## NiCs2Cl5 [P4/mmm]
ML-HSE06 hybrid DFT results
electronic permittivity: 3.41

## C14H14Br4O5 [P-1], calculated at 300 K
ML-r2SCAN meta-GGA results
isotopically pure lattice thermal conductivity: 1.11 W/(m K)

## LaSc3BiTe [Immm]
ML-r2SCAN meta-GGA results
resistivity at 300 K: 76 μΩ cm

## Bi4O3(BO3)2 [P21/c]
ML-r2SCAN meta-GGA results
static dielectric constant: 30.8

## CrRb2O3 [C2/c]
ML-DD-RSH-CAM with spin-orbit coupling results
predicted band gap: 5.13 eV

## CrCoSO6 [P42nm]
ML-r2SCAN+U results
hole mass: 5.1 m_e

## LiSc5O8 [F-43m], (100) surface
ML-r2SCAN meta-GGA results
surface energy: 1.20 J/m²

## B42H32Si22O4 glass (mass density 2.177 g cm⁻³)
ML-r2SCAN+rVV10 results
remark: a learned potential made the glass
Young's modulus: 135 GPa